Estimates, from a fitted model

# ML-estimated electron affinity [electron-volts]; ML-estimated highest phonon frequency [cm⁻¹]; ML-estimated energy gap [eV]
Sr2YbCeSe5 = 3.6 228 1.93
TeS3 = 4.2 403 1.99
Dy3Ge6As11 = 4.1 285 0.64
Sr3P4F26 = 1.4 902 10.80
caesium hexabromoniobate(V) = 4.4 252 2.07
trirubidium phosphide = 1.3 153 0.87
KI0.2Br0.8 = 0.9 128 6.51
Ca3Mo2N6 (Imm2) = 2.5 979 1.84
BaCu2PbSe4 = 3.8 223 1.16
TiNb6O17 = 4.7 972 3.28
NaBr0.78Cl0.22 = 0.9 169 7.04
iridium triiodide (P6_3/mcm) = 4.2 191 1.47
ordered Mg0.5Hg0.5S2C2N2 = 3.2 2149 3.44
AlTl5Sn2Sb2Se12 = 4.2 316 1.19
K2RbAs = 1.2 124 0.85
ScI3 = 3.8 248 2.76